Ba14CoMnO16 [P4/mmm] by ML-r2SCAN+U (remark: without LO-TO splitting) => top optical phonon 501 cm⁻¹
RhNbO4 [P3] by ML-r²SCAN (remark: without LO-TO splitting) => top optical phonon 792 cm⁻¹
Nb5As3 [P63/mcm] by ML-r²SCAN (remark: without LO-TO splitting) => top optical phonon 302 cm⁻¹
Sr4TaN4 [P-1] by ML-r²SCAN (remark: without LO-TO splitting) => top optical phonon 773 cm⁻¹
GeBrCl [R3m] by ML-r²SCAN (remark: without LO-TO splitting) => top optical phonon 234 cm⁻¹
HfMgSiN4·H2N [Pna21] by ML-r²SCAN (remark: without LO-TO splitting) => top optical phonon 3619 cm⁻¹
Ag2GeTe3 [Cmc21] by ML-r2SCAN+rVV10 (remark: without LO-TO splitting) => top optical phonon 232 cm⁻¹
InGeAu3 [C2/m] by ML-r2SCAN+rVV10 (remark: without LO-TO splitting) => top optical phonon 201 cm⁻¹
BaSi(PO4)2 [C2/m] by ML-r²SCAN (remark: without LO-TO splitting) => top optical phonon 1217 cm⁻¹
BaMn3S4 [P3121] by ML-r²SCAN (remark: without LO-TO splitting) => top optical phonon 342 cm⁻¹
CaMo3O8 [Cm] by ML-r²SCAN (remark: without LO-TO splitting) => top optical phonon 838 cm⁻¹
Mg2TiS4 [Cm] by ML-r²SCAN (remark: without LO-TO splitting) => top optical phonon 377 cm⁻¹
BaLi4MgSe4S2 [P3m1] by ML-r²SCAN (remark: without LO-TO splitting) => top optical phonon 420 cm⁻¹
Hf2MgCdGe6PtO20 [Imma] by ML-r²SCAN (remark: without LO-TO splitting) => top optical phonon 839 cm⁻¹
BaPbHf2Se6 [Pmn21] by ML-HSEsol (remark: without LO-TO splitting) => top optical phonon 246 cm⁻¹
Cs2HfFe2Si2O10 [P1] by ML-PBE0 (remark: without LO-TO splitting) => top optical phonon 1049 cm⁻¹